These calculated values have been blurred a little, so none is exact

When the Ge vacancy beside a V_Ge vacancy in diamond-cubic Ge is calculated with approximate HSE06, the binding energy (positive if they attract) (v_Ge(-1) + v_Ge(-1) → v_Ge–v_Ge(-2)) is 1.17 eV.

We ran approximate HSE06 on Na on Cu's site next to a vacancy of Cu in Cu2O (Pn-3m) (remark: the host may rearrange around v_Cu(0)) and found that its neutral-state association energy is 0.47 eV.

We ran approximate HSE06 on an empty Ge lattice site directly beside C at a site normally held by Si in zinc-blende SiGe (F-43m) (an ordered alloy) (remark: C_Si–v_Ge(-1) can rearrange into a lower defect; C_Si–v_Ge(-2) can rearrange into a lower defect) and found that its thermodynamic -1/-2 level above the valence band is 0.94 eV.

When a complex of Al replacing a Ge atom and a N atom occupying an O site in alpha-quartz GeO2 is calculated with approximate HSE06, the position of the -1/-2 level above the VBM is 4.98 eV.

When Sr occupying one Zr site adjacent to a single Sr atom replacing Zr in monoclinic ZrO2 is calculated with approximate HSE06 (remark: the host may rearrange around Sr_Zr–Sr_Zr(0); the host may rearrange around Sr_Zr(0)), the binding energy (positive if they attract) (between neutral defects) is 0.81 eV.

When the La_Ca-V_Ca complex in fluorite CaF2 is calculated with approximate HSE06 (remark: the host may rearrange around La_Ca–v_Ca(+2); a lower state of La_Ca–v_Ca(+2) may be missing; the host may rearrange around v_Ca(+1); a lower state of v_Ca(+1) may be missing), the Fermi-level-dependent binding energy at the host's own trapped hole's level is -0.01 eV.

We ran approximate HSE06 on W on Hf's site next to interstitial O in monoclinic HfO2 and found that its energy released by the reaction W_Hf(+2) + O_i(+1) → W_Hf–O_i(+3) is -0.69 eV.

When Ca on Ga's site next to a vacancy of Ga in beta-Ga2O3 is calculated with approximate HSE06 (remark: Ca_Ga–v_Ga(-3) may not be converged; Ca_Ga–v_Ga can rearrange into a lower defect; the host may rearrange around v_Ga(-2); v_Ga can rearrange into a lower defect), the binding energy (positive if they attract) (Ca_Ga(-1) + v_Ga(-2) → Ca_Ga–v_Ga(-3)) is -0.12 eV.

We ran approximate HSE06 on an interstitial F atom immediately neighbouring the C_Si substitutional defect in 4H-SiC (remark: the host may rearrange around C_Si–F_i(+1); C_Si–F_i can rearrange into a lower defect) and found that its energy of the +1/-1 transition above the valence band top is 1.78 eV.

We ran approximate HSE06 on Ge_Ga–V_Ga pair carrying total charge -2 in GaP (zinc-blende) and found that its hopping barrier for long-range diffusion (in all three dimensions) is 2.45 eV.

We ran approximate HSE06 on interstitial Pd diffusion in Si2N2O (Cmc21) (orthorhombic, charge +1, unpaired electrons: 1) and found that its migration barrier (along [0 0 1]) is 0.22 eV.

We ran approximate HSE06 on Mn on Ga's site next to interstitial Ga in wurtzite GaN (remark: Mn_Ga–Ga_i(+2) has rearranged away from the named sites) and found that its binding energy evaluated at mid-gap is 3.96 eV.

We ran approximate HSE06 on a fluorine atom occupying an oxygen site next to fluorine on the oxygen site in cubic In2O3 and found that its binding energy evaluated at the host's own trapped hole's level is -0.37 eV.

We ran approximate HSE06 on substitutional Y on the Ti site adjacent to Mg substituting for Ti in anatase TiO2 (remark: the host may rearrange around Mg_Ti–Y_Ti(+1); a lower state of Mg_Ti–Y_Ti(+1) may be missing; the host may rearrange around Mg_Ti–Y_Ti(0)) and found that its E(+1/0) − E_VBM is 1.52 eV.

We ran approximate HSE06 on the first-neighbour pair formed by the Ta_Hf substitutional defect and Si substituting for Hf in HfZrO4 (Pc) (an ordered alloy) and found that its pair binding energy for a Fermi level at the host's own trapped hole's level is 0.52 eV.

We ran approximate r2SCAN on Y-site Sc with an adjacent Y vacancy with charge -3 in YOF (R-3m) (rhombohedral) and found that its migration barrier (within the (0 0 1) plane) is 3.28 eV.

We ran approximate HSE06 on an interstitial Cl atom adjacent to Ge occupying one Si site in c-Si (remark: at or just beyond a band edge in HSE06) and found that its energy of the 0/-1 transition above the valence band top is 0.87 eV.

We ran approximate HSE06 on a nearest-neighbor pair of a P_S substitution and a C_S substitution in 2H-MoS2 (P63/mmc) (remark: C_S–P_S(-2) has its parts in two layers) and found that its stabilization energy of the pair in C_S(-1) + P_S(-1) → C_S–P_S(-2) is -0.71 eV.

We ran approximate r2SCAN on the Sc_Al–V_Al complex carrying total charge -3 in α-Al2O3 and found that its activation energy for migration (in all three dimensions) is 2.47 eV.

When the 1NN complex of substitutional Te on the As site with Si substituting for As in zinc-blende GaAs is calculated with approximate HSE06, the binding energy (positive if they attract) (Fermi level at mid-gap) is 0.44 eV.

We ran approximate HSE06 on a hydrogen interstitial beside beryllium on the aluminum site in zinc-blende AlAs (F-43m) (remark: Be_Al–H_i(-2) is lower with its parts further apart) and found that its ε(0/-2) − E_V is 1.87 eV.

We ran approximate r2SCAN on As interstitial with charge +3 in Y3Al5O12 (Ia-3d) (garnet) and found that its activation energy for migration (along [1 1 1]) is 0.82 eV.

We ran approximate HSE06 on a S atom occupying a C site beside S on the C site in C (Fd-3m) and found that its complex binding energy, S_C(0) + S_C(0) → S_C–S_C(0) is 1.78 eV.

When P on Se's site next to a vacancy of Se in 2H-WSe2 (P63/mmc) is calculated with approximate HSE06, the stabilization energy of the pair in P_Se(-1) + v_Se(0) → P_Se–v_Se(-1) is 0.03 eV.

We ran approximate r2SCAN on interstitially diffusing O in Ni (Fm-3m) (fcc) and found that its migration barrier (in all three dimensions) is 0.91 eV.

We ran approximate HSE06 on Al in place of one Si atom next to substitutional P on the Si sublattice in zircon, ZrSiO4 and found that its binding energy (positive if they attract) (between neutral defects) is 5.51 eV.

When substitutional B on the Al sublattice next to Be in place of one Al atom in wurtzite AlN (P63mc) is calculated with approximate HSE06, the ε(0/-1) measured down from the conduction band edge is 3.8 eV.

When a nearest-neighbor pair of a Zn_Ga substitution and substitutional Sn on the Ga sublattice in InGaZnO4 (P2/m) (an ordered alloy) is calculated with approximate HSE06, the +1/0 level relative to the VBM is 0.72 eV.

When the B_N-N_B pair in bulk hexagonal BN is calculated with approximate HSE06, the defect-pair binding energy for B_N(0) + N_B(+1) → B_N–N_B(+1) is 5.49 eV.

When the In_Sn-N_O pair in rutile SnO2 (P42/mnm) is calculated with approximate HSE06 (remark: In_Sn–N_O(+4) may not be converged; N_O(+4) may not be converged; the host may rearrange around N_O(+4)), the binding energy (positive if they attract) (In_Sn(0) + N_O(+4) → In_Sn–N_O(+4)) is 3.25 eV.

We ran approximate HSE06 on a complex of F replacing an O atom and a H interstitial in hafnon, HfSiO4 and found that its binding energy (positive if they attract) (F_O(+1) + H_i(+1) → F_O–H_i(+2)) is -0.37 eV.

We ran approximate HSE06 on the Si interstitial in the +4 charge state in wurtzite ZnO and found that its migration barrier (within the (0 0 1) plane) is 2.12 eV.